Wherever a method is named below, the value is a machine-learned estimate of what it would give, not a calculation or measurement. Some random noise has been added.

We consider an interface holding 3.5e14 atoms/cm² of Mg between Ag(001) and paratellurite-type TeO2(101) (remark: this method failed a lab check: a work of adhesion's change between two substrates), for which the estimated r2SCAN+rVV10 relaxed separation work is about 0.7 J/m².
Here the relaxed work of separation (impurity left on the energetically preferred surface) for a layer of Na(110) on a substrate of LaAlO3(11-20) (rhombohedral perovskite structure) with 8.7 F atoms per square nanometre sandwiched between them (remark: not checked against measurements) is given by estimated r2SCAN as 1.28 J/m².
When the Sn(100)/Ti-ended 312 MAX-type Ti3SiC2(0001) stack with B at a dose of 1.1e15 cm^-2 between the layers (remark: not checked against measurements) is treated with estimated r2SCAN, the relaxed interfacial work of separation is about 1.97 J/m².
The relaxed separation work obtained with estimated r2SCAN+rVV10 for the Al3Sc(111)/B-ended aluminium diboride-type HfB2(0001) interface with F at 0.94 monolayer coverage (remark: this method has passed no lab check, and failed one on pairs that react) is 2.0 J/m2.
For W(110) deposited over C at a dose of 1.2e15 cm^-2 on SrMoO3(110) (cubic perovskite structure) (remark: this method has passed no lab check, and failed one on pairs that react), the estimated r2SCAN+rVV10 relaxed separation work is about 2.2 J/m2.
